Surrogate-model predictions

When I-43d Cu15Si4(110) on Fd-3m YPt2(110) is calculated with ML-estimated r2SCAN+rVV10, the interfacial work of separation is 3.25 J/m^2.

We ran ML-estimated r2SCAN+rVV10 on cubic InAs(100) covered by orthorhombic TiGe<sub>2</sub>(010) (remark: this method failed a lab check: work of separation) and found that its interfacial work of separation is 1.56 J/m^2.

We ran ML-estimated r2SCAN+rVV10 on SnSe(100) [Pnma] covered by cubic LuIr<sub>2</sub>(110) (remark: this method failed a lab check: work of separation) and found that its interfacial work of separation is 2.32 J/m^2.

We ran ML-estimated r2SCAN+rVV10 on rhombohedral KErTe<sub>2</sub>(10-14) covered by cubic TlBr(110) and found that its interfacial work of separation is 0.41 J/m^2.

When hexagonal Y<sub>5</sub>Ge<sub>3</sub>(10-10) covered by hexagonal Hf(0001) is calculated with ML-estimated r2SCAN+rVV10, the interfacial work of separation is 3.03 J/m^2.

We ran ML-estimated r2SCAN+rVV10 on cubic TiRe(110) covered by orthorhombic Cu<sub>3</sub>Al(001) and found that its interfacial work of separation is 4.05 J/m^2.

We ran ML-estimated r2SCAN+rVV10 on orthorhombic Cu<sub>3</sub>Al(021) covered by hexagonal WN(0001) and found that its interfacial work of separation is 4.7 J/m^2.

When Pm-3m VIr3(111) on P-3m1 La2O2Se(0001) is calculated with ML-estimated r2SCAN+rVV10 (remark: this method failed a lab check: work of separation), the interfacial work of separation is 1.57 J/m^2.

When trigonal Ta<sub>2</sub>N(10-10) covered by cubic CoGa(110) is calculated with ML-estimated r2SCAN+rVV10, the interfacial work of separation is 3.42 J/m^2.

When C2/m Nb6C5(110) on P6/mmm FeSn(10-10) is calculated with ML-estimated r2SCAN+rVV10, the interfacial work of separation is 2.69 J/m^2.

When tetragonal SnO<sub>2</sub>(101) covered by hexagonal Hf<sub>3</sub>Al<sub>3</sub>C<sub>5</sub>(0001) is calculated with ML-estimated r2SCAN+rVV10 (remark: this method failed a lab check: work of separation), the interfacial work of separation is 4.39 J/m^2.

When monoclinic Zn<sub>2</sub>V<sub>2</sub>O<sub>7</sub>(021) covered by orthorhombic GeSe(001) is calculated with ML-estimated r2SCAN+rVV10, the interfacial work of separation is 0.37 J/m^2.